Ba2CoNSn (space group P4/mmm, No. 123)
functional: ML-r²SCAN
electronic density of states N(EF) with SO coupling: 0.461 per eV per atom